Values estimated by a neural network for known or invented materials (not calculations).

When monoclinic InCuSi2AsSe4S in P21 is calculated with ML-DFT (r2SCAN) (remark: without LO-TO splitting), the top optical phonon is 505 cm⁻¹.
When trigonal K2EuFe9SO17 in P3 is calculated with ML-DFT (r2SCAN) (remark: without LO-TO splitting), the top optical phonon is 861 cm⁻¹.
We ran ML-DFT (r2SCAN) on rhombohedral Y3ThC4 in R-3m (remark: without LO-TO splitting) and found that its top optical phonon is 718 cm⁻¹.
We ran ML-r2SCAN+U on CuZnFe4O8 in C2/m (remark: without LO-TO splitting) and found that its top optical phonon is 676 cm⁻¹.